Surrogate-model predictions

1. HgIn(01-12)/Sr2Nb5O9(001) interface: ML-r2SCAN+rVV10 separation work 1 J m⁻²
2. Zr3Ge(100)/Si(110) interface: ML-r2SCAN+rVV10 (remark: this method failed a lab check: work of separation) separation work 3.71 J m⁻²
3. InTe(100)/NaLuS2(10-14) interface: ML-r2SCAN+rVV10 (remark: this method failed a lab check: work of separation) separation work 0.4 J m⁻²
4. Fm-3m HfN(100) on Fd-3m Bi2Ir2O7(110): ML-r2SCAN+rVV10 separation work 4.13 J m⁻²
5. P4/nmm Ta2Se(001) on I4/mmm In(001): ML-r2SCAN+rVV10 separation work 0.56 J m⁻²
6. HfW2(111)/Mo(110) interface: ML-r2SCAN+rVV10 separation work 6.15 J m⁻²
7. CuSbS2(001)/NdRhO3(001) interface: ML-r2SCAN+rVV10 separation work 1.51 J m⁻²
8. Li(110)/CuAl2(110) interface: ML-r2SCAN+rVV10 separation work 1.91 J m⁻²
9. Ti2Se(010)/TaAs(101) interface: ML-r2SCAN+rVV10 separation work 3.53 J m⁻²
10. VN(100)/SrF2(111) interface: ML-r2SCAN+rVV10 (remark: this method failed a lab check: work of separation) separation work 0.61 J m⁻²
11. CuBSe2(110)/Al2Ge2O7(100) interface: ML-r2SCAN+rVV10 separation work 0.51 J m⁻²
12. Cu(111)/In(001) interface: ML-r2SCAN+rVV10 separation work 2.02 J m⁻²
13. Nd2O2Se(0001)/MnTe(10-10) interface: ML-r2SCAN+rVV10 separation work 0.56 J m⁻²
14. TiAl(110)/hexagonal ZnS(10-10) [4H polytype] interface: ML-r2SCAN+rVV10 (remark: this method failed a lab check: work of separation) separation work 1.43 J m⁻²
15. Fm-3m ZrB12(110) on P42/mnm CrO2(100): ML-r2SCAN+rVV10 separation work 3.07 J m⁻²
16. LiNbO2(0001)/Cr2O3(0001) interface: ML-r2SCAN+rVV10 separation work 2.31 J m⁻²
17. P6222 TaGe2(0001) on R-3m Bi3Se4(0001): ML-r2SCAN+rVV10 separation work 1.34 J m⁻²
18. cubic La(111)/Ag(111) interface: ML-r2SCAN+rVV10 separation work 2.02 J m⁻²
19. Au(111)/YNi2(111) interface: ML-r2SCAN+rVV10 separation work 3.18 J m⁻²
20. I-42m Cu2ZnSiTe4(001) on P3121 Te(10-10): ML-r2SCAN+rVV10 separation work 0.4 J m⁻²
21. Pnma PdSi(011) on P-3m1 SrMg2N2(10-11): ML-r2SCAN+rVV10 (remark: this method failed a lab check: work of separation) separation work 1.95 J m⁻²
22. P-3m1 Ta2C(10-10) on I4/mmm Ba3In2O6(001): ML-r2SCAN+rVV10 (remark: this method failed a lab check: work of separation) separation work 2.16 J m⁻²
23. Mo5Si3(101)/ZnSnF6(01-12) interface: ML-r2SCAN+rVV10 (remark: this method failed a lab check: work of separation) separation work 1.15 J m⁻²
24. TaMoN(001)/PdCoO2(0001) interface: ML-r2SCAN+rVV10 separation work 3.53 J m⁻²
25. Pa-3 PdAs2(100) on Fm-3m VN(100): ML-r2SCAN+rVV10 separation work 1.69 J m⁻²
26. Fm-3m Co2FeAl(110) on P-4m2 Ga2AsP(112) [zincblende (110)]: ML-r2SCAN+rVV10 (remark: this method failed a lab check: work of separation) separation work 2.34 J m⁻²
27. Pd(100)/FeSn(10-10) interface: ML-r2SCAN+rVV10 separation work 3.54 J m⁻²
28. Cu2CdGeTe4(110)/CdSnP2(110) interface: ML-r2SCAN+rVV10 separation work 0.92 J m⁻²
29. α-W(100)/Pt3Te4(0001) interface: ML-r2SCAN+rVV10 separation work 2.46 J m⁻²
30. Th(100)/SrHfO3(010) interface: ML-r2SCAN+rVV10 (remark: this method failed a lab check: work of separation) separation work 1.39 J m⁻²
31. Au(111)/LaH2(111) interface: ML-r2SCAN+rVV10 separation work 2.33 J m⁻²
32. SnSe(100) (Pnma)/Pr2O2Se(0001) interface: ML-r2SCAN+rVV10 separation work 0.5 J m⁻²